Surrogate-model predictions

Calculations on mullite-type Bi<sub>2</sub>Al<sub>4</sub>O<sub>9</sub>(100) grown on tetragonal InGaAs<sub>2</sub>(100) [zincblende (110)] with estimated r²SCAN+rVV10 yield an ideal work of separation (W<sub>sep</sub>) of 0.82 J m-2. With estimated r²SCAN+rVV10, we obtain for hexagonal WC(10-10) grown on hexagonal ZnO(10-10) (remark: this method failed a lab check: work of separation) an ideal work of separation (W<sub>sep</sub>) of 1.55 J m-2. With estimated r²SCAN+rVV10, we obtain for Pmmn Cu3Al(100) on Pnma NiGe(011) an ideal work of separation (W<sub>sep</sub>) of 2.46 J m-2. Calculations on cubic Laves phase PrPt<sub>2</sub>(110) grown on tetragonal WO<sub>3</sub>(001) with estimated r²SCAN+rVV10 (remark: this method failed a lab check: work of separation) yield an ideal work of separation (W<sub>sep</sub>) of 1.9 J m-2. With estimated r²SCAN+rVV10, we obtain for hexagonal Ru<sub>2</sub>B<sub>3</sub>(10-12) grown on orthorhombic Ag<sub>2</sub>SeO<sub>4</sub>(111) (remark: this method failed a lab check: work of separation) an ideal work of separation (W<sub>sep</sub>) of 1.93 J m-2. With estimated r²SCAN+rVV10, we obtain for I4/mcm Mo2B(211) on I4/mmm Ba2ZrO4(001) (remark: this method failed a lab check: work of separation) an ideal work of separation (W<sub>sep</sub>) of 1.22 J m-2. With estimated r²SCAN+rVV10, we obtain for Pa-3 PdSb2(111) on Fm-3m LaMg3(111) an ideal work of separation (W<sub>sep</sub>) of 3 J m-2. Calculations on hexagonal Pr(0001) grown on rhombohedral Ga<sub>2</sub>O<sub>3</sub>(0001) with estimated r²SCAN+rVV10 (remark: this method failed a lab check: work of separation) yield an ideal work of separation (W<sub>sep</sub>) of 2.59 J m-2. With estimated r²SCAN+rVV10, we obtain for antiperovskite Ti<sub>3</sub>AlC(110) grown on cubic YIr<sub>2</sub>(100) an ideal work of separation (W<sub>sep</sub>) of 4.52 J m-2. With estimated r²SCAN+rVV10, we obtain for tetragonal Cu<sub>2</sub>HgSiTe<sub>4</sub>(001) grown on cubic InP(100) an ideal work of separation (W<sub>sep</sub>) of 1.36 J m-2. With estimated r²SCAN+rVV10, we obtain for hexagonal Ru(10-10) grown on M'-GdTaO<sub>4</sub>(001) (remark: this method failed a lab check: work of separation) an ideal work of separation (W<sub>sep</sub>) of 1.62 J m-2. Calculations on tetragonal PdHg(111) grown on cubic BaO(100) with estimated r²SCAN+rVV10 (remark: this method failed a lab check: work of separation) yield an ideal work of separation (W<sub>sep</sub>) of 1.02 J m-2.